Crystal & Space group & Case & Functional & Remark & Result \\
\hline
amorphous Nb$_2$O$_5$–SiO$_2$–Al$_2$O$_3$ (81.3 mol% Nb$_2$O$_5$, 13.1 mol% SiO$_2$, 5.6 mol% Al$_2$O$_3$) & - & - & ML-r²SCAN+rVV10 & a learned potential made the glass & formation energy per atom (E$_{form}$) -2.9 eV per atom \\
LuBi$_3$Te$_6$ & R3m, rhombohedral & - & ML-r²SCAN+rVV10 & - & static ε$_r$ 52 \\
Y$_2$RuSi$_2$ & P4/mbm, tetragonal & - & ML-r2SCAN & - & ρ(300 K) 54 μΩ·cm \\
palladium & - & Ti at infinite dilution & ML-r2SCAN & - & solution energy E$_{sol}$ (elemental solute reference) -3.2 eV \\
indium fluoride & Im-3m, cubic & - & ML-r2SCAN & - & CBM effective mass 0.5 m_0 \\
SrAc$_2$C$_2$O$_8$ & R-3m, rhombohedral & - & ML-r2SCAN & - & high-frequency dielectric constant 3.5 \\
PtSi (100)/Ba$_4$Ta$_2$O$_9$ (0001) interface & - & - & ML-r²SCAN+rVV10 with HSE06 band edges & this method failed a lab check & barrier height Φ$_{Bn}$ 3.4 eV \\
Mg$_4$AuGa & P4/mmm, tetragonal & - & ML-r2SCAN & - & unscreened plasma frequency 6.1 eV \\
Ir$_2$Sn$_3$(11-20) & R-3c, rhombohedral & - & ML-r2SCAN & - & E$_{vac}$ − E$_F$ 4.4 eV \\
MgCu$_7$Ni$_7$Pd & P-62m, hexagonal & - & ML-r2SCAN & - & estimated band gap 0.0 eV \\
TaNiB(021) & Cmcm, orthorhombic & - & ML-BEEF-vdW, on RPBE's structures & - & H adsorption energy (BEEF-vdW) -0.7 eV \\
Pm-3m RuAl(110) on P-4m2 AlGaAs2(100) [zincblende (110)] & - & - & ML-r²SCAN+rVV10 with HSE06 band edges & this method failed a lab check & barrier height Φ$_{Bn}$ 0.7 eV \\